Estimates, from a fitted model

# ML-estimated volume per atom [Å³]; ML-estimated ΔH_f [eV/atom]; ML-estimated hardness [gigapascals]; ML-estimated Young's modulus [gigapascals]; ML-estimated melting temperature [K]
Dy₃KCl₄O₇: 17.38, -2.27, 3.03, 60, 1178
Ho₂Te₄WO₁₄: 14.21, -2.05, 4.22, 88, 1252
EuSm₂CdO₅ (europium samarium cadmium oxide): 14.83, -3.16, 7.1, 142, 2029
Ta2P2PbO10: 13.77, -2.66, 6.8, 132, 1617
V₄AlZr₂RbO₁₆: 15.69, -2.83, 6.0, 88, 1634
GdLaBr₄ (gadolinium lanthanum bromide): 31.5, -2.04, 1.27, 29.4, 1076
Sr₃Si₁.₆Ge₀.₄P₄ (space group P2₁/c): 24.8, -0.98, 4.89, 78, 1619
CuY₂B₄O₁₀: 9.61, -2.94, 13.2, 205, 1634
ClFeS₂Nd: 21.2, -1.69, 2.29, 69, 1327
Ce₂B₅C₄O₁₄F₇: 12.25, -2.59, 5.9, 72, 948
Ba₀.₁Mn₀.₉PSe₃ (space group R3̄): 24.4, -0.55, 1.84, 41.3, 1090
LaSe₄Bi₂Br: 28.6, -1.00, 1.02, 49.2, 1211
KLi₅Te₃ (potassium lithium telluride): 25.7, -1.20, 1.29, 37.9, 1204
Co₂Li₃As₃O₁₂: 10.79, -1.74, 6.3, 127, 1291
K3PMo3H4O15: 13.87, -1.96, 2.10, 37.5, 832
HoAl₃In₄O₁₂: 11.19, -2.73, 11.7, 219, 1986
AlH₆C₂SeBr₃: 17.34, -0.48, 1.08, 11.7, 401
IrH5: 8.02, 0.08, 2.39, 52, 430
GdSi2Pd: 17.78, -0.87, 5.3, 147, 1732
Sr₂CuTaO₆ (strontium copper tantalum oxide): 12.35, -2.72, 9.9, 177, 1994
Ga4Br9 (space group P-43m): 32.3, -1.04, 0.58, 15.6, 484
Sm₂SrFe₂O₇ (samarium strontium iron oxide): 12.56, -2.90, 7.7, 188, 1968
Cl₁₆PdC₆I₂O₂: 25.3, -0.44, 1.06, 10.3, 320
Ce0.01La0.99K3Ta2O8: 16.29, -2.99, 4.91, 103, 1730